Estimates, from a fitted model

compound | ML-estimated bulk modulus [GPa]
Na4Ca2SnC4O13, 59
SrGd2H6O7, 69
Ag1.95Na0.05CrO4, 52
Cd2GeS4, 44.4
HfPd2, 162
Cs3BiO3, 21.3
MnZnSn3Pt7, 183
MnZn12, 84